Surrogate-model predictions

{"formula": "low quartz (SiO2)", "case": "gallium–gallium complex (GaO–GaO)", "xc": "estimated HSE06", "association energy (> 0 is attractive) for neutral pair from neutral constituents [eV]": 3.5}
{"formula": "cubic Y2O3", "sg": "#206", "case": "nitrogen–antimony complex (NO–SbY)", "xc": "estimated HSE06", "association energy (> 0 is attractive) for neutral pair from neutral constituents [eV]": 1.54}